Estimates, from a fitted model

Columns: ML-estimated bandgap [eV]; ML-estimated dielectric constant ε_∞; ML-estimated enthalpy of formation from the elements [eV per atom]; ML-estimated elastic modulus E [GPa]
Ca0.7Nd1.3CoO4 1.64 4.9 -2.87 180
Na2Si3ZrO10 6.52 2.6 -3.10 110
Ba2GdScTe5 1.06 7.8 -1.75 52
Ce1.8Nd1.2InS6 [Pnnm] 1.22 7.4 -1.99 80
Ba3Ru1.95Ta0.05O7 0.25 6.8 -2.29 130
In2Ag2Bi2S2.4O0.6Cl8 2.20 5.2 -0.92 32
ZnCr1.8Bi0.2Se4 1.14 9 -0.75 80
NaCl0.99F0.01 8.44 2.3 -2.14 36
Mo0.9W0.1O0.28Se1.72 [P-6m2] 1.53 12 -0.85 80
Na4.8Co0.2WO6 2.80 3.2 -2.09 90
ScFeBaO4 2.49 4.3 -2.93 140
BaSrIn3GeN3 0.89 9 -0.48 100
Tl0.9As0.9Si0.1Se2 1.42 10 -0.25 24
Li2Cu3Ge5O14 3.25 3.4 -1.75 130
Tl2Hg2.8Cd0.2Se4 1.50 9 -0.30 29
Si0.97Zn0.03B3 1.99 10 -0.08 280